Calculated results with some random noise added

Task: estimate the approximate HSE06 result for the C_O-V_O pair in β-Ga2O3.
Answer: neutral binding energy 0.37 eV

Task: estimate the approximate HSE06 result for P replacing a Si atom next to interstitial O in 4H-SiC.
Answer: E_B (neutral) 0.51 eV

Task: estimate the approximate HSE06 result for carbon on the oxygen site paired with zinc at an aluminum site in α-Al2O3 (remark: C_O–Zn_Al(+5) may not be converged; the host may rearrange around C_O–Zn_Al(+5); C_O(+6) may not be converged).
Answer: complex binding energy, C_O(+6) + Zn_Al(-1) → C_O–Zn_Al(+5) 3.51 eV

Task: estimate the approximate r2SCAN result for the Fe interstitial in the +3 charge state in HfO2 (P21/c) (monoclinic, unpaired electrons: 3) (remark: If the spin changes on the way, to 5 unpaired electrons, the barrier in r2SCAN could be as low as 3.09 eV; If the spin changes on the way, to 5 unpaired electrons, the barrier in HSE06 could be as low as 2.86 eV).
Answer: migration barrier (in all three dimensions) 3.42 eV

Task: estimate the approximate HSE06 result for interstitial H next to interstitial O in HfZrO4 (Pc) (an ordered alloy).
Answer: transition level for +2/+1 relative to the VBM 1.07 eV

Task: estimate the approximate HSE06 result for the 1NN complex of substitutional Hf on the Si site with C substituting for O in α-quartz SiO2 (remark: C_O–Hf_Si(+3) has rearranged away from the named sites; C_O–Hf_Si(+3) may not be converged; the host may rearrange around C_O–Hf_Si(+3)).
Answer: defect-pair binding energy for C_O(+2) + Hf_Si(0) + h⁺ → C_O–Hf_Si(+3) 2.36 eV

Q: What does approximate HSE06 give for the B_Al-S_N complex in wurtzite AlN (P63mc)?
A: The binding energy (positive if they attract) (Fermi level at mid-gap) is 1.14 eV.

Task: estimate the approximate HSE06 result for a complex of Ti in place of one Mg atom and an extra, interstitial H atom in rock-salt MgO.
Answer: binding energy (positive if they attract) (Ti_Mg(+2) + H_i(+1) → Ti_Mg–H_i(+3)) -0.68 eV

Task: estimate the approximate r2SCAN result for P migration by the interstitial mechanism in In2O3 (Ia-3) (bixbyite, charge +5) (remark: r2SCAN's barrier changed by -0.57 eV from the smaller supercell to the larger, so it may not be converged in the cell's size).
Answer: hopping barrier for long-range diffusion (in all three dimensions) 2.39 eV

Q: What does approximate HSE06 give for S on the As sublattice adjacent to the C-on-As substitution in zinc-blende GaAs?
A: The complex binding energy, C_As(-1) + S_As(+1) → C_As–S_As(0) is 0 eV.

Q: What does approximate HSE06 give for the O_N substitutional defect as a nearest neighbour of Al occupying one Si site in orthorhombic Si2N2O?
A: The binding energy (positive if they attract) (Fermi level at the valence band's top) is 0.68 eV.

Task: estimate the approximate HSE06 result for a vacancy left by a missing Ga atom as a nearest neighbour of substitutional C on the Ga site in wurtzite GaN (P63mc).
Answer: stabilization energy of the pair in C_Ga(+1) + v_Ga(-1) → C_Ga–v_Ga(0) 2.17 eV

Task: estimate the approximate HSE06 result for the 1NN complex of the F interstitial with the Li_Zn substitutional defect in InGaZnO4 (P2/m) (an ordered alloy) (remark: Li_Zn–F_i can rearrange into a lower defect; F_i(+1) can rearrange into a lower defect; F_i can rearrange into a lower defect).
Answer: stabilization energy of the pair in Li_Zn(0) + F_i(+1) → Li_Zn–F_i(+1) 0.78 eV

Q: What does approximate HSE06 give for a F_i interstitial beside substitutional Si on the Zr sublattice in monoclinic ZrO2 (P21/c) (remark: Si_Zr–F_i can rearrange into a lower defect; F_i can rearrange into a lower defect)?
A: The binding energy (attraction positive) for Si_Zr(0) + F_i(-1) → Si_Zr–F_i(-1) is 1.17 eV.

Task: estimate the approximate HSE06 result for C at a Si site paired with C on the Si site in beta-Si3N4.
Answer: distance of the +1/0 level below the conduction band 4.48 eV

Q: What does approximate HSE06 give for substitutional P on the S site with a vacant S site as its nearest neighbour in bulk 2H-MoS2?
A: The pair binding energy at total charge -1 is 0.2 eV.